Machine-learning estimates, not calculations

We ran ML-estimated r2SCAN+rVV10 on trigonal PtSe2 (0001) grown on orthorhombic Nb2B3 (010) and found that its separation work is 2.1 J/m^2.